compound  symmetry  system  functional  electron affinity (EA) [eV]
AuLiCO3  P1  (100) surface, from the bulk band edges  ML-r2SCAN  3.45
FePTe  Pbca  (010) surface, from the bulk band edges  ML-r2SCAN  4.40
Sr3SnSe4  I4/mmm  (101) surface, from the bulk band edges  ML-r2SCAN+rVV10  2.95
Cd2MgSe3  Imm2  (100) surface plane, from the bulk band edges  ML-HSE06  4.32
AlCuP3  Pnma  (100) surface plane, from the bulk band edges  ML-r2SCAN  4.56
AgAlHg2S4  I-42m  (001) surface plane, from the bulk band edges  ML-r2SCAN  4.79
BaPt2Se3  P4_12_12  (100) surface plane, from the bulk band edges  ML-HSE06  3.27
Ba3N2O12Si6  P-3  (11-21) surface plane, from the bulk band edges  ML-r2SCAN  1.51
H2O4ScY  R-3m  (0001) surface plane, from the bulk band edges  ML-r2SCAN  0.17
Ba2Nb2O7  Cmc2_1  (010) surface plane, from the bulk band edges  ML-HSE06  3.43
Ca2Mo3O8  C2/m  (100) surface plane, from the bulk band edges  ML-r2SCAN  1.37
C7H7BO3  Cc  (101) surface, from the bulk band edges  ML-HSE06  2.55
CsCa6TcW3O16  P42/mmc  (112) surface, from the bulk band edges  ML-r2SCAN+U  2.44
CaN2Si  I-42d  (110) surface plane, from the bulk band edges  ML-r2SCAN  0.34
GaO8TiW2  P-1  (100) surface plane, from the bulk band edges  ML-r2SCAN+U  4.03
MgBeTe2  I-42d  (102) surface, from the bulk band edges  ML-HSE06  3.11
BaLu2O4  Pnma  (100) surface plane, from the bulk band edges  ML-r2SCAN  -0.58
MgAl2SnSb4  I-42m  (102) surface, from the bulk band edges  ML-HSE06  3.91
InS3Tl3  P2_1/c  (001) surface plane, from the bulk band edges  ML-HSE06  2.93
BaO10W3  P2_1/c  (001) surface plane, from the bulk band edges  ML-HSE06  4.18
Cd2H8IrO8  P2_1/c  (10-1) surface plane, from the bulk band edges  ML-HSE06  3.41
Sr5MnO6  C2/m  (101) surface, from the bulk band edges  ML-r2SCAN+U  0.15
InMg2O6Ta  R3  (11-20) surface plane, from the bulk band edges  ML-HSE06  2.76
BaF5Rh  P2_12_12_1  (101) surface plane, from the bulk band edges  ML-HSE06  3.41
As2O6Pt  Pmna  (101) surface plane, from the bulk band edges  ML-HSE06  4.54
CoNaO4Rb2  P2_1/m  (100) surface plane, from the bulk band edges  ML-r2SCAN+U  2.05
F2Zn  P2_1/c  (001) surface plane, from the bulk band edges  ML-r2SCAN  4.43
Ag4Cr2S7Ti  Cmmm  (110) surface plane, from the bulk band edges  ML-r2SCAN  4.71
FO3TeY  P2_1/m  (001) surface plane, from the bulk band edges  ML-HSE06  2.11
C14H12CdN4O2S2  P-1  (023) surface, from the bulk band edges  ML-r2SCAN+rVV10  2.92
Ca3O30Si5Sr2W5  P2_1/m  (100) surface plane, from the bulk band edges  ML-r2SCAN  3.74
Ba8F8Mn8O4S7Se  P1  (-311) surface plane, from the bulk band edges  ML-r2SCAN  1.92